Machine-learning estimates, not calculations

ML-predicted HSE06 predicts that the Br_O-Hf_Al pair in theta-Al2O3 has a binding energy of the neutral pair of 1.98 eV.

estimated HSE06 predicts that a B atom occupying a Hf site paired with the Hf vacancy in o-HfO2 [Pca21] has a stabilization energy of the pair in B_Hf(-1) + v_Hf(-1) → B_Hf–v_Hf(-2) of 0.89 eV.

estimated HSE06 predicts that a nearest-neighbor pair of an extra, interstitial fluorine atom and tellurium at a silicon site in 4H-SiC [P63mc] has a charge-neutral pair binding energy of 3.19 eV.

ML-predicted HSE06 gives the 1NN complex of C substituting for S with Te at a site normally held by S in bulk 2H-MoS2 (remark: shallow levels aren't counted) a -1/-2 level relative to the VBM of 1.36 eV.

ML-HSE06 predicts that Zn on Ge's site next to interstitial H in diamond-cubic Ge has a binding energy (positive if they attract) (Zn_Ge(-2) + H_i(+1) → Zn_Ge–H_i(-1)) of 1.1 eV.

estimated HSE06 predicts that a nitrogen vacancy beside selenium replacing a nitrogen atom in wurtzite GaN [P63mc] has an association energy for Se_N(+1) + v_N(+1) → Se_N–v_N(+2) of -0.11 eV.

ML-HSE06 predicts that Au substituting for Si immediately neighbouring one Zn atom in place of a host Si atom in c-Si has a binding energy (positive if they attract) (Au_Si(0) + Zn_Si(-2) → Au_Si–Zn_Si(-2)) of 1.12 eV.

ML-predicted HSE06 gives Si_Se with a neighbouring V_Se with charge -2 in zinc-blende ZnSe a rate-limiting migration barrier of 2.48 eV.

ML-predicted HSE06 gives the Ga_Hf-Si_Zr complex in Hf0.5Zr0.5O2 in hafnia's polar orthorhombic form, with Hf and Zr in alternate (001) planes (remark: shallow levels aren't counted) a distance of the +2/+1 level below the conduction band of 5.04 eV.

ML-estimated HSE06 gives Si in place of one Ga atom beside a Ca atom occupying an In site in InGaZnO4 [P2/m] (an ordered alloy) an association energy for Ca_In(-1) + Si_Ga(+1) → Ca_In–Si_Ga(0) of 0.43 eV.

ML-predicted HSE06 gives Li on Si's site next to interstitial Na in alpha-quartz SiO2 a binding energy (positive if they attract) (Li_Si(-2) + Na_i(+1) → Li_Si–Na_i(-1)) of 3.13 eV.

ML-predicted HSE06 gives the C_Mg-Li_Mg pair in MgO [Fm-3m] (remark: shallow levels aren't counted) a ε(+1/-1) above the valence band maximum of 4.67 eV.

estimated HSE06 gives As at a site normally held by S with a single S vacancy as its nearest neighbour in zinc-blende ZnS a binding energy of the complex formed via As_S(-1) + v_S(+2) → As_S–v_S(+1) of 1 eV.

ML-estimated HSE06 gives Be at a site normally held by In adjacent to the Be_In substitutional defect in bixbyite In2O3 [Ia-3] a binding energy (positive if they attract) (Be_In(0) + Be_In(+1) → Be_In–Be_In(+1)) of 1.13 eV.

ML-HSE06 predicts that potassium at a gallium site next to interstitial hydrogen in zinc-blende GaP (remark: shallow levels aren't counted) has a thermodynamic +1/0 level above the valence band of 0.3 eV.

estimated HSE06 gives Sn on Zn's site next to Ti on Zn's site in wurtzite ZnO [P63mc] (remark: shallow levels aren't counted) a depth of the +2/+1 level below the CBM of 0.11 eV.